# Estimates from a network trained on simulations

At the ML-r2SCAN and r2SCAN+rVV10 level, LaLi3Te3 [R-3] shows an optical permittivity ε_opt of 5.73.
At the ML-r2SCAN level, CrSc3B7 [Cmcm] shows a Drude plasma frequency of 1.95 eV.
At the ML-r2SCAN+rVV10 with HSE06 band edges level, the Ba2ZnAs2 (010)/OsSb2 (101) interface shows a valence band offset ΔEv (positive if lower in OsSb2) of -0.22 eV.
According to ML-r2SCAN with HSE06 band edges, a Mg_{In} center in copper indium oxide [R-3m] (remark: further charges may be stable) has a (0/-1) thermodynamic transition level above the valence band edge of 0.28 eV.
At the ML-r2SCAN level, WGd6O12 [R-3] (remark: without LO-TO splitting) shows a highest optical phonon frequency at Γ of 781 cm^-1.
According to ML-r2SCAN+U, Cu3Si2Ge3Pd2O15 [P-1] has a compression modulus of 85 GPa.
At the ML-r2SCAN level, Cd6YRhB6O18 [R-3] shows a ΔHf of -2.14 eV per atom.
According to ML-r2SCAN+rVV10, S and Mo on each other's sites in Sb3Mo2PW6S8 [Im-3] (charge: 0) has a formation energy of a close antisite pair of 5.65 eV.
According to ML-r2SCAN, amorphous Ca53Hf31Al8La8 (remark: a learned potential made the glass) has a density of 4.36 g cm⁻³.
At the ML-r2SCAN with HSE06's shift level, amorphous Nb2O5-Ga2O3-TiO2 (32.4 mol% Ga2O3 and 3.9 mol% TiO2, balance Nb2O5) (remark: a learned potential made the glass; this method failed a lab check) shows a predicted band gap energy by the Tauc method of 4.32 eV.
According to an ML model of the study of a defect (r2SCAN, against HSE06's band edges, with one trapped carrier's self-interaction removed), a Cu_{i} center in C10H10N2S6 [P-1] (remark: further charges may be stable) has a defect formation enthalpy at mid-gap EF under the growth conditions most favourable to the defect of 1.25 eV.
According to ML-r2SCAN, Mg and Na on each other's sites in MgNa3P [P-3m1] (charge: 0) has a formation energy of a close antisite pair of 0.45 eV.
According to ML-r2SCAN+rVV10 with HSE06 band edges, the GaSb (110)/LaGaO3 (110) interface has a valence band offset ΔEv (positive if lower in LaGaO3) of 3.68 eV.
At the ML-r2SCAN level, a dilute Mo solute in elemental manganese [I-43m] shows a heat of solution with respect to the pure elemental solute of -0.02 eV.
At the ML-r2SCAN with HSE06 band edges level, AuGa2/ZnO (10-10) (remark: this method failed a lab check) shows an n-type Schottky barrier of -0.10 eV.
According to ML-r2SCAN, the amorphous SiO2/HfO2 interface with 3.6×10¹⁴ cations per cm² (50% Be, 50% La) added as an oxide layer (remark: a learned potential made the glass; this method failed a lab check; the HfO2 is largely crystalline) has a threshold voltage shift ΔVth of -0.354 V.